Surrogate-model predictions

ML-predicted r²SCAN+rVV10 predicts that tetragonal AgAuF4(110) covered by monazite NdPO4(010) has a work of interfacial separation of 0.7 J/m².
ML-predicted r²SCAN+rVV10 predicts that Im-3m Li(100) on P6/mmm ThNi2(0001) has a work of interfacial separation of 2.4 J/m².